a-Hf0.8Si0.2O1.45N0.36 on InAlAs2 by ML-r2SCAN with hybrid band edges (remark: a learned potential made the glass; this method failed a lab check) => conduction band step from InAlAs2 to Hf0.8Si0.2O1.45N0.36 1.68 eV